# Values estimated by a neural network for materials that may not exist

At the ML-r2SCAN+rVV10 level, I4/mcm CuAl2(110)/Fm-3m Co2FeSi(110) (remark: this method failed a lab check) shows a work of separation of 3.46 J/m².
At the ML-r2SCAN+rVV10 level, amorphous Zr50Ti37Y13 oxide (remark: a learned potential made the glass) shows a density of 4.94 g/cm³.
At the ML-r2SCAN level, CuNi on amorphous ZrO2 (remark: a learned potential made the glass; this method failed a lab check) shows an effective work function of 4.24 eV.
At the ML-r2SCAN level, monoclinic MoSn2P6N14 in C2 shows an energy of formation of -0.39 eV/atom.
At the ML-r2SCAN+rVV10 level, bilayer HfTiS4 (remark: this method failed a lab check) shows a work of separation of 0.291 J/m².
At the ML-RPBE level, a (130)-oriented surface of orthorhombic aluminum tantalate in Cmmm shows an adsorption energy of CO by RPBE of -0.49 eV.
At the ML-r2SCAN+U+rVV10 level, orthorhombic Zn2VMn2Ca3Cl16 in Ibam shows a hole mass of 28.7 m_e.
At the ML-HSE06 level, F on the S site (F_S) in orthorhombic Sc2TeS2 in Immm (remark: further charges may be stable) shows a transition level above valence band (+1/0) of 1.71 eV.